Machine-learning estimates, not calculations

[ML-predicted hybrid DFT (HSE06)] monoclinic HfO₂, Nb incorporated on the Hf sublattice complexed with Cu in an interstitial position: E_bind for Fermi level at the conduction band minimum (isolated defects minus complex) = 0.2 eV